According to ML-DFT-r2SCAN, Ti₂Tc₅Ge₂ in I4/mmm has a plasma energy in r2SCAN of 3.59 eV.

At the ML-DFT-r2SCAN level, AuNbCrFe in F-43m shows a plasma frequency of 3.39 eV.

At the ML-DFT-r2SCAN level, ZrCrAs in P-62m shows a plasma frequency of 2.06 eV.

At the ML-DFT-r2SCAN level, Ca3MgNi14 in R3m shows a plasma frequency of 3.04 eV.

According to ML-DFT-r2SCAN, LiCoPd2 in P-6m2 has a plasma frequency of 5.66 eV.

At the ML-DFT-r2SCAN level, InZr₅S₈ in Cm shows a plasma frequency of 1.86 eV.

According to ML-DFT-r2SCAN, Cr2Rh3Pt3 in Pmmm has a plasma frequency of 5.60 eV.

According to ML-DFT-r2SCAN, MgPd2Sb2 in R32 has a plasma frequency of 4.07 eV.

At the ML-DFT-r2SCAN level, Sc₅Ga₂N₃ in I2₁2₁2₁ shows a plasma frequency of 3.16 eV.

At the ML-DFT-r2SCAN level, La₁₂Cu₅Sn in P-3m1 shows a plasma frequency of 2.10 eV.

According to ML-DFT-r2SCAN, Au₈Zn₂Sb in C2/m has a plasma frequency of 5.67 eV.

According to ML-DFT-r2SCAN, Ba₃Au₂In₄ in C2/m has a plasma frequency of 2.73 eV.

At the ML-DFT-r2SCAN level, V₆Mn₅Ga in Immm shows a plasma frequency of 3.54 eV.

According to ML-DFT-r2SCAN, HfTi₄Fe₅ in P4/mmm has a plasma frequency of 3.73 eV.

At the ML-DFT-r2SCAN level, BaTb₂Ir₆ in P-3m1 shows a plasma frequency of 2.63 eV.

At the ML-DFT-r2SCAN level, Ti₂Ga₃Al in Cmmm shows a plasma frequency of 4.01 eV.